Estimates for ideal, clean interfaces

Ca(001) coating on BaO-terminated BaSnO3(001) (cubic perovskite structure) by ML-predicted r2SCAN+rVV10 (remark: this method failed a lab check: a work of adhesion's change between two substrates) -> work of separation 1 J m-2
monoclinic La2SiO5(100) with an orthorhombic Zr3AlN(001) overlayer by ML-predicted r2SCAN+rVV10 (remark: this method failed a lab check: work of separation) -> work of separation 1.4 J m-2
tetragonal TmOI(001) with a cubic ZrRu(110) overlayer by ML-predicted r2SCAN+rVV10 (remark: this method failed a lab check: work of separation) -> work of separation 1 J m-2
cubic PtSn2(110) with a cubic AuZn(100) overlayer by ML-predicted r2SCAN+rVV10 -> work of separation 1.9 J m-2
Pnma SrRuO3(010) on P63mc PbI2(0001) by ML-predicted r2SCAN+rVV10 (remark: this method failed a lab check: work of separation) -> work of separation 0.5 J m-2
cubic RbH(110) with a cubic TmMg(110) overlayer by ML-predicted r2SCAN+rVV10 (remark: this method failed a lab check: work of separation) -> work of separation 0.9 J m-2
hexagonal C(0001) with a trigonal Ti6O(0001) overlayer by ML-predicted r2SCAN+rVV10 -> work of separation 1.9 J m-2
rhombohedral InSe(0001) with an orthorhombic Zr2Se(010) overlayer by ML-predicted r2SCAN+rVV10 (remark: this method failed a lab check: work of separation) -> work of separation 1.7 J m-2
Pm-3m ZrIr3(100) on Fm-3m Rb2S(111) by ML-predicted r2SCAN+rVV10 (remark: this method failed a lab check: work of separation) -> work of separation 0.6 J m-2
P4/mmm MnIr(110) on I41/a BaMoO4(112) by ML-predicted r2SCAN+rVV10 (remark: this method failed a lab check: work of separation) -> work of separation 1.1 J m-2
rhombohedral InF3(0001) with a cubic PdCu3(111) overlayer by ML-predicted r2SCAN+rVV10 (remark: this method failed a lab check: work of separation) -> work of separation 0.7 J m-2
Im-3m W(110) on Fm-3m Pd(100) by ML-predicted r2SCAN+rVV10 -> work of separation 5.3 J m-2
cubic KMgF3(100) with an orthorhombic Y3Ge5(001) overlayer by ML-predicted r2SCAN+rVV10 (remark: this method failed a lab check: work of separation) -> work of separation 0.5 J m-2
cubic GaN(110) with an orthorhombic Bi2S3(100) overlayer by ML-predicted r2SCAN+rVV10 -> work of separation 0.5 J m-2
Fd-3m LuIr2(111) on P63/mmc Mo2GaC(0001) by ML-predicted r2SCAN+rVV10 -> work of separation 5.5 J m-2
Fm-3m TaN(100) on R32 Ni3Se2(01-12) by ML-predicted r2SCAN+rVV10 -> work of separation 1 J m-2
tetragonal HgCdTe2(100) [zincblende (110)] with a tetragonal Nb4O5(100) overlayer by ML-predicted r2SCAN+rVV10 (remark: this method failed a lab check: work of separation) -> work of separation 2.1 J m-2
orthorhombic ZrSi(111) with a tetragonal NbAs(101) overlayer by ML-predicted r2SCAN+rVV10 -> work of separation 2.4 J m-2
rhombohedral B6P(01-12) with a rhombohedral Ti5Al2C3(0001) overlayer by ML-predicted r2SCAN+rVV10 (remark: this method failed a lab check: work of separation) -> work of separation 5.3 J m-2
Fm-3m Pt(100) on I4/mcm Mo5Ge3(110) by ML-predicted r2SCAN+rVV10 -> work of separation 4.8 J m-2
hexagonal BeO(10-10) with a tetragonal FePt(101) overlayer by ML-predicted r2SCAN+rVV10 (remark: this method failed a lab check: work of separation) -> work of separation 0.7 J m-2
orthorhombic ScGe(001) with a hexagonal Zr(10-11) overlayer by ML-predicted r2SCAN+rVV10 -> work of separation 2.7 J m-2
Re(0001) coating on Nb2C(01−12) (anti-CdI2 structure) by ML-predicted r2SCAN+rVV10 (remark: this method has passed no lab check, and failed one on pairs that react) -> work of separation 4.1 J m-2
orthorhombic YF3(010) with an orthorhombic KO(010) overlayer by ML-predicted r2SCAN+rVV10 -> work of separation 0.3 J m-2
cubic Cu(100) with a hexagonal Ru(0001) overlayer by ML-predicted r2SCAN+rVV10 -> work of separation 3.9 J m-2
orthorhombic ZrSi2(010) with a tetragonal CuAu(101) overlayer by ML-predicted r2SCAN+rVV10 -> work of separation 2.9 J m-2
cubic InAs(110) with an orthorhombic Zn2SnO4(001) [spinel (100)] overlayer by ML-predicted r2SCAN+rVV10 -> work of separation 1 J m-2
I4/mmm MoSi2(101) on F-43m ZnS(110) by ML-predicted r2SCAN+rVV10 (remark: this method failed a lab check: work of separation) -> work of separation 1.2 J m-2
cubic PbSe(100) with a hexagonal NbAu2(10-11) overlayer by ML-predicted r2SCAN+rVV10 (remark: this method failed a lab check: work of separation) -> work of separation 1.5 J m-2
P63mc Ru7B3(10-10) on P63/mmc Mg(10-11) by ML-predicted r2SCAN+rVV10 -> work of separation 3.4 J m-2
orthorhombic Sr3GeO(100) with a cubic RuAl(110) overlayer by ML-predicted r2SCAN+rVV10 (remark: this method failed a lab check: work of separation) -> work of separation 1.4 J m-2
Pm-3m FeCo(110) on Pm-3m TmMg(100) by ML-predicted r2SCAN+rVV10 -> work of separation 3.2 J m-2